Properties predicted by machine learning for materials that may not exist.

Tl4Zn3Co6Te16Pb2 (space group C2/c, monoclinic), for T = 300 K by ML-r2SCAN+rVV10 -> isotopically pure lattice thermal conductivity 0.39 W/(m K)